Estimated by a model fitted to DFT

Compound; Space group; Case; Theory; Remark; Result
wurtzite ZnO; -; complex of a Hf atom occupying a Zn site and N on the O site; estimated HSE06; shallow levels aren't counted; transition level above valence band (+2/+1) 0.09 eV
bixbyite In2O3; -; Zn atom occupying an In site beside a S_O substitution; ML-HSE06; shallow levels aren't counted; +1/-1 level, VBM-referenced 2.07 eV
GaN; -; defect pair of carbon replacing nitrogen and an interstitial vanadium atom; estimated HSE06; -; binding energy Eb for (C_{N}-vanadium_{i})[+] from C_{N}[−] + vanadium_{i}[2+] (energy released on pairing) 1.59 eV
SiC; F-43m; N migration by the vacancy mechanism, 3C, on Si's site, paired with a vacancy of Si, charge -2; estimated HSE06; -; long-range migration barrier 4.4 eV
Co; P63/mmc; Ni_Co–V_Co complex, hcp; ML-predicted r2SCAN; -; rate-limiting migration barrier 0.81 eV
2H-MoS2; -; S at a site normally held by Mo in the first coordination shell of an empty S lattice site; ML-estimated HSE06; -; reaction energy gain for S_Mo(0) + v_S(-1) → S_Mo–v_S(-1) 0.93 eV
HfO2; Pca21; In interstitial in the +3 charge state, polar orthorhombic; estimated r2SCAN; -; migration barrier 2.09 eV
h-BN; P63/mmc; H interstitial beside a Cl atom occupying a N site; ML-estimated HSE06; shallow levels aren't counted; transition level above valence band (+1/-1) 5.21 eV
beta-Ga2O3; C2/m; vacancy of O next to interstitial N; estimated HSE06; -; binding energy (positive if they attract) (v_O(0) + N_i(-1) → v_O–N_i(-1)) 1.18 eV
HfZrO4; Pc; Mg-on-Zr substitution and Sb on the Hf sublattice on neighbouring sites, an ordered alloy; ML-HSE06; -; association energy for Mg_Zr(-2) + Sb_Hf(+1) → Mg_Zr–Sb_Hf(-1) 0.51 eV
diamond cubic Si; Fd-3m; Al on Si's site next to Be on Si's site; estimated HSE06; -; complex binding energy for total charge -3 -1.14 eV
θ-Al2O3; -; Ge_Al-H_i pair; ML-estimated HSE06; -; binding energy when E_F lies at mid-gap -0.6 eV
diamond-cubic Ge; -; H in an interstitial position paired with vanadium in an interstitial position; ML-HSE06; -; association energy (Fermi energy at the valence band edge, > 0 is attractive) 0.83 eV
rutile GeO2; -; Ga_Ge substitution paired with lutetium at a germanium site; ML-estimated HSE06; shallow levels aren't counted; transition level above valence band (+1/0) 0.12 eV
A-La2O3; -; substitutional Ga on the La sublattice next to In on the La site; estimated HSE06; -; binding energy for E_F pinned at the conduction band's bottom -0.03 eV
zinc-blende SiGe; -; I_Ge-Se_Ge complex, an ordered alloy; surrogate HSE06; -; binding energy (attraction positive) for I_Ge(+1) + Se_Ge(0) → I_Ge–Se_Ge(+1) 0.8 eV
diamond (C); -; interstitial Cl atom in the first coordination shell of Sn occupying one C site; estimated HSE06; -; association energy for Sn_C(0) + Cl_i(0) → Sn_C–Cl_i(0) 0.48 eV
cubic Y2O3; Ia-3; V_Y-C_i pair; ML-estimated HSE06; -; binding energy of the complex formed via v_Y(-3) + C_i(+1) → v_Y–C_i(-2) 2.76 eV
fluorite CaF2; -; Sn_Ca-V_Ca pair carrying total charge 0; surrogate r2SCAN; -; kinetic barrier to long-range diffusion 2.5 eV
wurtzite AlN; -; C on N's site next to Re on Al's site; ML-predicted HSE06; -; defect-pair binding energy for C_N(-1) + Re_Al(0) → C_N–Re_Al(-1) 0.54 eV
zinc-blende GaAs; F-43m; N interstitial in the first coordination shell of an interstitial K atom; ML-estimated HSE06; -; complex binding energy with E_F at mid-gap 0.76 eV
TiO2; P42/mnm; Mo interstitial with charge +2, rutile; estimated r2SCAN; -; diffusion barrier 1.67 eV
cubic ZnSe; -; Zn-on-Se substitution directly beside Ca occupying one Zn site; surrogate HSE06; -; fixed-charge binding energy (q = +4) 0.48 eV
cubic CdTe; -; nearest-neighbor pair of Ga replacing a Cd atom and Be at a Cd site; ML-HSE06; -; binding energy for E_F pinned at the conduction band's bottom 0.04 eV